Values estimated by a neural network for real and hypothetical materials:

Q: What does ML-r²SCAN give for Ag3Nb2V3 (I4/m, tetragonal)?
A: The modulus of rigidity is 43.2 GPa.

Q: What does ML-r²SCAN give for Ag6BaSn6 (Immm, orthorhombic)?
A: The modulus of rigidity is 23.7 GPa.

Task: estimate the ML-r²SCAN result for BiPScZr (R3m, rhombohedral).
Answer: modulus of rigidity 46.9 GPa

Q: What does ML-r²SCAN give for Ba3O9Si4 (R-3m, rhombohedral)?
A: The modulus of rigidity is 41.0 GPa.

Q: What does ML-r2SCAN+rVV10 give for Bi7LaS12 (P21/m, monoclinic)?
A: The modulus of rigidity is 20.1 GPa.

Task: estimate the ML-r²SCAN result for FeSc4V5 (P4/mmm, tetragonal).
Answer: modulus of rigidity 46.5 GPa

Task: estimate the ML-r2SCAN+D4 result for CsPaTeO6 (Imma).
Answer: modulus of rigidity 75 GPa

Q: What does ML-r2SCAN+rVV10 give for Ba2Mg10Sb10Sr3 (P-1, triclinic)?
A: The modulus of rigidity is 25.3 GPa.

Task: estimate the ML-r2SCAN+rVV10 result for C22H32N2NiO10 (P1).
Answer: modulus of rigidity 7.6 GPa

Q: What does ML-r2SCAN+rVV10 give for Er2Mo2N3 (P-4m2, tetragonal)?
A: The modulus of rigidity is 130 GPa.

Q: What does ML-r²SCAN give for HfNbPt3 (Pm)?
A: The modulus of rigidity is 79 GPa.

Q: What does ML-r²SCAN give for F7Mg2Na3 (I4/mmm, tetragonal)?
A: The modulus of rigidity is 38.8 GPa.